Calculated results with some random noise added

## ferroelectric orthorhombic hafnium oxide, F–Y complex (F_O–Y_Hf)
approximate HSE06 results
binding energy of the complex (neutral defects, positive if bound): 5.91 eV